Estimated by a model fitted to DFT

rutile-type IrO2 (110) on inverse perovskite Ti3AlN (110) by ML-predicted r²SCAN+rVV10 → work of separation 5.91 J/m²
R-3m As(0001) on P63/mmc Ru(10-10) by ML-predicted r²SCAN+rVV10 → work of separation 2.65 J/m²
rhombohedral Bi (01-15) on hexagonal NbSe2 (0001) by ML-predicted r²SCAN+rVV10 → work of separation 0.48 J/m²
Td-TaIrTe4 (001) on orthorhombic Sr2In2O5 (100) by ML-predicted r²SCAN+rVV10 (remark: this method failed a lab check: work of separation) → work of separation 0.55 J/m²
cubic BaSe (100) on orthorhombic InBr (010) by ML-predicted r²SCAN+rVV10 → work of separation 0.48 J/m²
face-centered cubic Pt (111) on cubic Rb2PbCl6 (111) by ML-predicted r²SCAN+rVV10 (remark: this method failed a lab check: work of separation) → work of separation 1.12 J/m²
cubic TbHg (100) on cubic BaSe (100) by ML-predicted r²SCAN+rVV10 (remark: this method failed a lab check: work of separation) → work of separation 0.89 J/m²
hexagonal BN (0001) on trigonal SnSe2 (0001) by ML-predicted r²SCAN+rVV10 → work of separation 0.29 J/m²
body-centered cubic Ta (110) on orthorhombic Zr2Se (100) by ML-predicted r²SCAN+rVV10 → work of separation 3 J/m²
Fm-3m Ir(111) on R-3m RbSmO2(0001) by ML-predicted r²SCAN+rVV10 (remark: this method failed a lab check: work of separation) → work of separation 0.63 J/m²
orthorhombic CsCuO (110) on monoclinic HgCdO2 (010) by ML-predicted r²SCAN+rVV10 → work of separation 0.48 J/m²
Pm-3m ThRh3(111) on R-3m Bi(0001) by ML-predicted r²SCAN+rVV10 → work of separation 2.26 J/m²
monoclinic Nb2Se (001) on TiSi2 (001) [Cmcm] by ML-predicted r²SCAN+rVV10 → work of separation 1.96 J/m²
Fd-3m PrPt2(110) on P63/mmc Nb2AlC(10-10) by ML-predicted r²SCAN+rVV10 → work of separation 2.78 J/m²
monoclinic CuAl (001) on monoclinic CoGe (100) by ML-predicted r²SCAN+rVV10 → work of separation 2.64 J/m²
Ba(110) on HfSi2(101) (C49 structure) by ML-predicted r²SCAN+rVV10 (remark: this method has passed no lab check, and failed one on pairs that react) → work of separation 1.79 J/m²